Estimates, from a fitted model

Columns: ML-estimated average atomic volume [Å³]; ML-estimated thermal conductivity κ [W/(m K)]; ML-estimated Debye θ [kelvins]
CsH$_{4}$MgGd$_{2}$P$_{3}$O$_{14}$ | 12.0 1.67 406
SmAsIr | 19.9 5.1 241
Ba0.01Sr2.99Sb2 | 37 1.16 197
NaCa$_{2}$YO$_{6}$ | 13.5 2.21 460
Ba$_{4}$SbPO$_{8}$ | 17.7 1.07 270
Eu2Zn2Sb3 | 28 1.29 207
I$_{7}$SF$_{5}$ | 30 0.79 109
H$_{7}$MoIO$_{10}$ | 10.7 1.24 288
Ag$_{2}$BiPd$_{3}$ | 17.0 43.6 207
V$_{7}$GaH$_{4}$BrCl$_{4}$O | 14.4 2.08 326
KCoBr$_{4}$O$_{4}$ | 23 1.26 169
Ca$_{2}$Au$_{2}$O$_{5}$ (Pnma, orthorhombic) | 13.3 3.88 333
CaBr$_{1.25}$I$_{0.75}$ (Fm-3m, cubic) | 36 1.42 156
Er$_{2}$SrNiO$_{5}$ | 12.8 2.51 382
Br3Cu | 28 1.24 134
CdSmSi | 22 3.50 312
LaSb$_{2}$Sn$_{9}$ | 28 12.1 187
Cs$_{2}$NaMoCl$_{6}$ | 29 0.81 190
RbB$_{3}$H$_{12}$P$_{2}$ | 11.7 2.15 279
MnWC$_{2}$ | 9.7 24.0 553
BGaH$_{10}$P$_{2}$ | 11.5 1.89 280
BaSc$_{2}$ZnS$_{5}$ | 22 1.30 337
Ca$_{2}$HfMoO$_{6}$ | 12.3 3.55 512
YPt$_{6}$Ge$_{6}$ | 16.7 7.6 230